# Output of a DFT surrogate for known or invented materials (not simulated directly)

When ML HfSe$_2$/TiN(110) is calculated with ML-r2SCAN+rVV10, the ideal work of separation (unrelaxed) is 1.35 J m⁻².

We ran ML-r2SCAN+rVV10 on a learned potential's paths on Na vacancy migration in NaHoTe$_2$ (R$\bar{3}$m) (ion charge: 3, path: the easiest) and found that its diffusion barrier is 0.94 eV.

When monolayer TiS3 on NbN(100) is calculated with ML-r2SCAN+rVV10 with HSE06 band edges (remark: this method failed a lab check), the n-SBH is 0.08 eV.

We ran an ML model of a dielectric-dependent hybrid + spin-orbit coupling on the interface of Ba$_{0.5}$Pb$_{0.5}$Hf$_{0.25}$Ti$_{0.75}$O$_3$ with K$_x$Na$_{1-x}$TaO$_3$ (x = 0.5), coherently strained to (001)-oriented SrTiO$_3$ (remark: this method failed a lab check) and found that its conduction band lineup (K$_{0.5}$Na$_{0.5}$TaO$_3$ measured from Ba$_{0.5}$Pb$_{0.5}$Hf$_{0.25}$Ti$_{0.75}$O$_3$) is 0.33 eV.